# Predictions of a model fitted to DFT for known or invented materials (not first-principles results)

ML-RPBE run on ZnN2 [Pnnm], (101) surface finished: O adsorption energy (RPBE) = 1.7 eV
ML-r2SCAN+rVV10 run on tetragonal RaSnCl4 [I-4m2, #119] finished: ΔEf = -2.0 eV/atom
ML-HSE06 + spin-orbit coupling run on Zn0.875Cd0.125Se/MgS on GaAs(001) (remark: this method failed a lab check) finished: conduction band step from Zn0.875Cd0.125Se to MgS = 0.7 eV
ML-DFT-r2SCAN run on rhombohedral Ca7SrPb6Ir2O24 [R32, #155] finished: ε∞ (r2SCAN) = 6.3
ML-DFT-r2SCAN run on orthorhombic ZnScGaS4 [Imma, #74], (011)-oriented surface finished: surface energy per unit area = 0.6 J/m^2
ML-r2SCAN+U and PBEsol+U run on orthorhombic Ra3Mn2O7 [Cmc2_1, #36] finished: electronic dielectric constant = 6.4
ML-r2SCAN+rVV10 run on Sn(100)–Sn-ended CaSnO3(010) interface (remark: this method failed a lab check) finished: interfacial work of separation = 1.0 J/m^2
ML-r2SCAN with HSE06 band edges run on ZrRu/ZnO(0001) contact (remark: this method failed a lab check) finished: electron Schottky barrier = -0.7 eV
ML-r2SCAN with HSE06 band edges run on WGe2/GaN(0001) contact (remark: this method failed a lab check) finished: electron Schottky barrier = 1.2 eV
ML-DFT-HSE06 run on orthorhombic K6Ti4OsRuO18 [Cmcm, #63] finished: predicted band gap = 1.5 eV
ML-DFT-r2SCAN run on rhombohedral Li2TaAl [R-3, #148] finished: ΔEf = 0.0 eV/atom
ML-HSE06 + spin-orbit coupling run on junction between InAs and Cd0.5Mg0.5Se0.625Te0.375, strained to InP (001) (remark: this method failed a lab check) finished: valence band step from Cd0.5Mg0.5Se0.625Te0.375 to InAs = 0.7 eV
ML-r2SCAN+rVV10 with HSE06 band edges run on Bi(0001)–Na2O(110) interface finished: electron Schottky barrier = 1.2 eV
ML-r2SCAN+rVV10 run on Ba(110)–LaInO3(100) interface (remark: this method failed a lab check) finished: interfacial work of separation = 1.8 J/m^2
ML-DFT-HSE06 run on a-SrSiAlOx (Sr:Si:Al = 51:34:15) (remark: a learned potential made the glass) finished: predicted electronic band gap taking tail states into account = 5.1 eV
ML-r2SCAN+rVV10 run on VTe2/single-layer ZrSe2 junction finished: ideal work of separation (unrelaxed) = 0.3 J/m^2
ML-r2SCAN+rVV10 with HSE06 band edges run on GeSeS [P21/c], Cl on S's site (remark: further charges may be stable) finished: ε(1+/0) − Ev = 1.5 eV
ML-r2SCAN+U run on monoclinic SrGdVO4 [P2_1/m, #11] finished: electron band mass = 3 m_e
ML-DFT-r2SCAN run on MgNiSc6O12 [R-3] finished: effective mass of holes = 5 m_e
ML-r2SCAN with HSE06 band edges run on orthorhombic Cu2ZnGeSe2S2 [Pmn2_1, #31], Al_Ge defect (remark: further charges may be stable) finished: ε(0/1-) − Ev = 0.0 eV
ML-r2SCAN+rVV10 with HSE06 band edges run on tetragonal CdZn3Se4 [P-4m2, #115], Se_i defect, in the growth regime where the defect forms most readily (remark: further charges may be stable) finished: defect formation energy at mid-gap = 1.7 eV
ML-DFT-HSE06 run on monoclinic K2Cr4O13 [P2_1/c, #14] finished: predicted band gap = 3.5 eV
ML-r2SCAN+rVV10 with HSE06 band edges run on CuZn(110)–SrHfO3(001) interface finished: electron Schottky barrier = 2.2 eV
ML-r2SCAN+rVV10 with HSE06 band edges run on P-3m1 Pr2O2Se(0001) on P4/nmm SrHBr(001) (remark: 4f levels left out) finished: valence band step from SrHBr to Pr2O2Se = 1.9 eV